Estimates from a network trained on simulations for real and hypothetical materials (not first-principles results)

We ran ML-r2SCAN with hybrid band edges on the Si0.6Hf0.4O2/Ga2AsP interface (remark: a learned potential made the glass; this method failed a lab check) and found that its electron barrier is 2.7 eV.
We ran ML-r2SCAN with hybrid band edges on amorphous N2O5 on Ge (remark: a learned potential made the glass; this method failed a lab check) and found that its electron barrier is 2.8 eV.
We ran ML-r2SCAN with hybrid band edges on the Sc0.9Nd0.1O1.29N0.14/InAlAs2 interface (remark: a learned potential made the glass; this method failed a lab check; 4f levels left out) and found that its electron barrier is 1.7 eV.
We ran ML-r2SCAN with hybrid band edges on the Ga0.8Zr0.2O1.6/4H-SiC interface (remark: a learned potential made the glass; this method failed a lab check) and found that its electron barrier is -0.5 eV.
We ran ML-r2SCAN with hybrid band edges on the TiO2/In2AsP interface (remark: a learned potential made the glass; this method failed a lab check) and found that its electron barrier is 1.5 eV.
We ran ML-r2SCAN with hybrid band edges on the La0.5B0.5O0.33N0.78/Si interface (remark: a learned potential made the glass; this method failed a lab check) and found that its electron barrier is 1.3 eV.
We ran ML-r2SCAN with hybrid band edges on the Al0.7Lu0.3O1.5/Ge interface (remark: a learned potential made the glass; this method failed a lab check) and found that its electron barrier is 2.9 eV.
When the Ga0.9Al0.1O1.5/SiGe3 interface is calculated with ML-r2SCAN with hybrid band edges (remark: a learned potential made the glass; this method failed a lab check), the electron barrier is 0.1 eV.
We ran ML-r2SCAN with hybrid band edges on the Nb0.6Hf0.4O1.4N0.6/4H-SiC interface (remark: a learned potential made the glass; this method failed a lab check) and found that its electron barrier is -0.7 eV.
We ran ML-r2SCAN with hybrid band edges on the Ta2Te5/Ge7Sn interface (remark: a learned potential made the glass; this method failed a lab check) and found that its electron barrier is 1.7 eV.
When the Hf0.7Si0.3O2/Si interface is calculated with ML-r2SCAN with hybrid band edges (remark: a learned potential made the glass; this method failed a lab check), the electron barrier is 1.8 eV.
When the Hf0.9Lu0.1O1.95/InGaAs2 interface is calculated with ML-r2SCAN with hybrid band edges (remark: a learned potential made the glass; this method failed a lab check), the electron barrier is 2.9 eV.
When the B2Be2O5/4H-SiC interface is calculated with ML-r2SCAN with hybrid band edges (remark: a learned potential made the glass; this method failed a lab check), the electron barrier is 2.7 eV.
When the Ba0.6Hf0.4O1.4/SiGe3 interface is calculated with ML-r2SCAN with hybrid band edges (remark: a learned potential made the glass; this method failed a lab check), the electron barrier is 2.1 eV.
When the Zr0.8La0.2O1.9/4H-SiC interface is calculated with ML-r2SCAN with hybrid band edges (remark: a learned potential made the glass; this method failed a lab check), the electron barrier is 0.3 eV.
When the HfGeO3/4H-SiC interface is calculated with ML-r2SCAN with hybrid band edges (remark: a learned potential made the glass; this method failed a lab check), the electron barrier is 0.5 eV.